Estimated by a model fitted to DFT

Q: What does ML-r2SCAN+rVV10 give for MgI$_2$(0001) (P-3m1) grown on TbVO$_4$(100) (I4$_1$/amd)?
A: The ideal work of separation (W$_{sep}$) is 0.26 J/m^2.

Q: What does ML-r2SCAN+rVV10 give for a Ce(111)/TaN-terminated Ta$_2$N(11−21) (ε-Fe2N structure) stack (remark: this method has passed no lab check, and failed one on pairs that react)?
A: The separation work is 3.11 J/m^2.

Q: What does ML-r2SCAN+rVV10 give for Pnma GdScO3(100) on Cmc21 Bi2SiO5(100)?
A: The ideal work of separation (W$_{sep}$) is 2.24 J/m^2.

Task: estimate the ML-r2SCAN+rVV10 result for a Pb(111)/Mo$_2$C(111) (ζ-Fe2N structure) stack (remark: this method has passed no lab check, and failed one on pairs that react).
Answer: separation work 2.1 J/m^2

Task: estimate the ML-r2SCAN+rVV10 result for YH$_2$(110) (Fm-3m) grown on Bi$_3$Se$_4$(0001) (R-3m).
Answer: ideal work of separation (W$_{sep}$) 1.87 J/m^2

Task: estimate the ML-r2SCAN+rVV10 result for P6/mmm AlB2(0001) on Pm-3m NdCd(110).
Answer: ideal work of separation (W$_{sep}$) 2.84 J/m^2

Q: What does ML-r2SCAN+rVV10 give for Pm-3m TbMg(110) on C2/m Pt3Si(110)?
A: The ideal work of separation (W$_{sep}$) is 3.75 J/m^2.

Q: What does ML-r2SCAN+rVV10 give for Immm RbO(011) on F-43m BN(110)?
A: The ideal work of separation (W$_{sep}$) is 0.6 J/m^2.

Task: estimate the ML-r2SCAN+rVV10 result for a Pt(001)/CoSi(001) (FeSi structure) stack (remark: this method has passed no lab check, and failed one on pairs that react).
Answer: separation work 4.18 J/m^2

Task: estimate the ML-r2SCAN+rVV10 result for Pb(111) (Fm-3m) grown on ZrGe(001) (Pnma).
Answer: ideal work of separation (W$_{sep}$) 1.39 J/m^2

Q: What does ML-r2SCAN+rVV10 give for Cmcm YSi(001) on Pnma GeS(100) (remark: this method failed a lab check: work of separation)?
A: The ideal work of separation (W$_{sep}$) is 0.99 J/m^2.

Task: estimate the ML-r2SCAN+rVV10 result for ZrPtGe(001) (Pnma) grown on Cu$_2$GeSe$_3$(010) (Cc) (remark: this method failed a lab check: work of separation).
Answer: ideal work of separation (W$_{sep}$) 1.65 J/m^2

Task: estimate the ML-r2SCAN+rVV10 result for Im-3m Na(111) on Fd-3m Si(111) (remark: this method failed a lab check: work of separation).
Answer: ideal work of separation (W$_{sep}$) 1.81 J/m^2

Q: What does ML-r2SCAN+rVV10 give for ZrO$_2$(100) (Pca2$_1$) grown on HfGeO$_4$(001) (I4$_1$/a)?
A: The ideal work of separation (W$_{sep}$) is 2.55 J/m^2.

Task: estimate the ML-r2SCAN+rVV10 result for ZrMo$_2$(110) (Fd-3m) grown on Si$_2$N$_2$O(100) (Cmc2$_1$) (remark: this method failed a lab check: work of separation).
Answer: ideal work of separation (W$_{sep}$) 3.69 J/m^2

Q: What does ML-r2SCAN+rVV10 give for HoAs(100) (Fm-3m) grown on CuAl(001) (C2/m)?
A: The ideal work of separation (W$_{sep}$) is 1.79 J/m^2.

Q: What does ML-r2SCAN+rVV10 give for a V(110)/Y$_2$Si$_2$O$_7$(111) (thortveitite structure) stack (remark: this method failed a lab check: a work of adhesion's change between two substrates)?
A: The separation work is 1.81 J/m^2.

Task: estimate the ML-r2SCAN+rVV10 result for Pnma AlO2H(100) on Pnma ScAlO3(001).
Answer: ideal work of separation (W$_{sep}$) 1.94 J/m^2

Q: What does ML-r2SCAN+rVV10 give for Mo$_2$N(001) (I4$_1$/amd) grown on YNi$_2$(111) (Fd-3m)?
A: The ideal work of separation (W$_{sep}$) is 3.01 J/m^2.

Task: estimate the ML-r2SCAN+rVV10 result for VN(100) (Fm-3m) grown on PdTe(0001) (P6$_3$/mmc).
Answer: ideal work of separation (W$_{sep}$) 1.49 J/m^2

Q: What does ML-r2SCAN+rVV10 give for P4/mmm TiAlN2(001) [rock salt (100)] on Cmce LaOS(110) (remark: this method failed a lab check: work of separation)?
A: The ideal work of separation (W$_{sep}$) is 1.27 J/m^2.

Q: What does ML-r2SCAN+rVV10 give for AuZn(100) (Pm-3m) grown on Pd$_{13}$Te$_3$(100) (Fd-3m)?
A: The ideal work of separation (W$_{sep}$) is 3.63 J/m^2.

Task: estimate the ML-r2SCAN+rVV10 result for Ag$_2$F(01-11) (P-3m1) grown on BP(110) (F-43m) (remark: this method failed a lab check: work of separation).
Answer: ideal work of separation (W$_{sep}$) 1.66 J/m^2

Q: What does ML-r2SCAN+rVV10 give for BaTe$_2$(112) (I4/mcm) grown on NaYS$_2$(0001) (R-3m)?
A: The ideal work of separation (W$_{sep}$) is 0.55 J/m^2.

Q: What does ML-r2SCAN+rVV10 give for Imma Zn2SnO4(001) [spinel (100)] on Pm-3m Na3OCl(100)?
A: The ideal work of separation (W$_{sep}$) is 1.77 J/m^2.

Task: estimate the ML-r2SCAN+rVV10 result for Pm-3m ZrRu(100) on Fd-3m ZrW2(110).
Answer: ideal work of separation (W$_{sep}$) 5.65 J/m^2

Q: What does ML-r2SCAN+rVV10 give for NbSi$_2$(0001) (P6$_2$22) grown on WC(10-10) (P-6m2)?
A: The ideal work of separation (W$_{sep}$) is 4.02 J/m^2.

Task: estimate the ML-r2SCAN+rVV10 result for BeS(110) (F-43m) grown on LiZnP(110) (F-43m).
Answer: ideal work of separation (W$_{sep}$) 0.32 J/m^2

Q: What does ML-r2SCAN+rVV10 give for Fd-3m LiGa(110) on I4/mmm ZrAl3(101)?
A: The ideal work of separation (W$_{sep}$) is 1.93 J/m^2.

Task: estimate the ML-r2SCAN+rVV10 result for ScPdSb(110) (F-43m) grown on CdZnTe$_2$(100) (P-4m2) [zincblende (110)].
Answer: ideal work of separation (W$_{sep}$) 1.55 J/m^2

Q: What does ML-r2SCAN+rVV10 give for ZrSi$_2$(010) (Cmcm) grown on ZnS(110) (F-43m) (remark: this method failed a lab check: work of separation)?
A: The ideal work of separation (W$_{sep}$) is 1.67 J/m^2.

Task: estimate the ML-r2SCAN+rVV10 result for Ba$_3$P$_2$O$_8$(0001) (R-3m) grown on SiO$_2$(01-11) (P3$_2$21).
Answer: ideal work of separation (W$_{sep}$) 0.71 J/m^2